Surrogate-model predictions for known or invented materials (not calculations).

formula  symmetry  case  theory  ionization potential [eV]
ZnMgTe2  R3m  (11-20) surface  ML-r²SCAN+rVV10  5.74
Mg4As2Te  I4/mmm  (101) surface  ML-r²SCAN+rVV10  4.25
Al<sub>3</sub>Pu(BO<sub>3</sub>)<sub>4</sub>  C2  (100) surface plane  ML-DFT-r2SCAN  4.80
CaMnSiS4  I222  (101) surface  ML-r²SCAN+rVV10  5.21
Rb2NaP3O9  P213  (100) surface  ML-DFT-r2SCAN  6.24
Ca<sub>3</sub>CuNi<sub>4</sub>(SeO<sub>4</sub>)<sub>8</sub>  P-1  (100) surface plane  ML-r²SCAN+U  7.61
ZnGeSe<sub>3</sub>  P2<sub>1</sub>  (100) surface plane  ML-DFT-r2SCAN  5.95
Cd<sub>3</sub>I<sub>2</sub> (cadmium iodide)  C2/m  (311) surface plane  ML-DFT-r2SCAN  5.25
RbKAuBi  Pbcm  (100) surface  ML-r²SCAN+rVV10  1.92
LiAl<sub>2</sub>PN<sub>4</sub>  Pmn2<sub>1</sub>  (230) surface plane  ML-DFT-r2SCAN  5.02
Hf<sub>3</sub>W<sub>3</sub>Au<sub>4</sub>Te<sub>10</sub> (hafnium tungsten gold telluride)  R3m  (02-21) surface plane  ML-r²SCAN+rVV10  4.67
Rb2CaSnTe4  I-42m  (001) surface  ML-DFT-r2SCAN  4.39